MgCuTlS2 (Cmme) | ML-r²SCAN+rVV10 | valence-band hole effective mass: 0.90 m₀
MgAg2BaF8 (P-1) | ML-r2SCAN | valence-band hole effective mass: 11.7 m₀
YLiGeO4 (P2_1/c) | ML-r2SCAN | valence-band hole effective mass: 4.4 m₀
strontium magnesium molybdate (I4/mmm) | ML-r²SCAN+U | valence-band hole effective mass: 2.05 m₀
AcNiF5 (C2/c) | ML-r²SCAN+U | valence-band hole effective mass: 12.6 m₀
C10H22TlPt (P-1) | ML-r²SCAN+rVV10 | valence-band hole effective mass: 8.0 m₀
CuLa2CsSeS3 (Cmcm) | ML-r²SCAN+rVV10 | valence-band hole effective mass: 2.35 m₀
SnMgCa3Te5 (P6_3mc) | ML-r²SCAN+rVV10 | valence-band hole effective mass: 0.50 m₀
LaRbSe4 (P4/nbm) | ML-r²SCAN+rVV10 | valence-band hole effective mass: 0.58 m₀
K2IF (P4/nmm) | ML-r²SCAN+rVV10 | valence-band hole effective mass: 2.84 m₀
CuRhF7 (Imma) | ML-r2SCAN | valence-band hole effective mass: 9.2 m₀
GaIn2LaBr6 (R3) | ML-r²SCAN+rVV10 | valence-band hole effective mass: 1.83 m₀
SnB2O4 (Pbcn) | ML-r²SCAN+U | valence-band hole effective mass: 1.60 m₀
Sr7TiB6O18 (R-3) | ML-r2SCAN | valence-band hole effective mass: 11.3 m₀
nickel ultraphosphate (P-1) | ML-r²SCAN+U | valence-band hole effective mass: 12.8 m₀
VO5I (C2/c) | ML-r2SCAN | valence-band hole effective mass: 1.82 m₀